None of the values below was calculated or measured; each is a machine-learned estimate of what the named method would yield. Some random noise has been added.

Next is Nb(110) bonded to NaCl(110) with a sheet density of 1.4e15 fluorine atoms per cm² in between (remark: not checked against measurements), where ML-r2SCAN puts the interfacial work of separation at 0.2 J m⁻².
Within the ML-r2SCAN+rVV10 approximation, the work of separation (relaxed, with the impurity staying on whichever surface gives the lower energy) for NiSi2(110) covered first with an amount of oxygen equivalent to 0.15 ML and then with V(110) (remark: this method has passed no lab check, and failed one on pairs that react) takes the value 3.2 J m⁻².
Density functional theory with ML-r2SCAN puts the work of separation after relaxation for the Rh(001)/LaScO3(100) boundary decorated with 3.3 atoms of hydrogen per square nanometre (remark: not checked against measurements) at 1.15 J m⁻².
Based on ML-r2SCAN+rVV10, the relaxed work of separation (impurity left on the energetically preferred surface) for an overlayer of W(110) on polar orthorhombic hafnia-type ZrO2(110) with 5.4 atoms/nm² of oxygen at the buried interface (remark: this method failed a lab check: a work of adhesion's change between two substrates) is estimated at about 1.94 J m⁻².
The relaxed separation work (lower of the values for leaving the impurity on the film or on the substrate) for the Au(111)/Sc2O3(110) junction incorporating 8.8e14 oxygen atoms per square centimetre (remark: not checked against measurements), according to ML-r2SCAN, is 1.25 J m⁻².
Using ML-r2SCAN+rVV10, we find that the relaxed work of separation (cost per unit area of detaching the film, with the impurity on the more favourable face) for Y(0001) on Mo-terminated Mo2B(001) with sulfur at a coverage of 0.62 ML trapped beneath the film (remark: this method has passed no lab check, and failed one on pairs that react) is 2.5 J m⁻².
ML-r2SCAN | the In(101)/HfC(110) interface after the addition of 1.1e15 atoms/cm² of nitrogen (remark: not checked against measurements) | interfacial work of separation | 1.1 J m⁻²
